Calculated results with some random noise added

alpha-Al2O3 (R-3c), pair made of substitutional fluorine on the oxygen site and substitutional yttrium on the aluminum site
functional: approximate HSE06
pairing energy (positive means attraction) for F_O′ + Y_Al^× ⇌ (F_O-Y_Al)′: 1.36 eV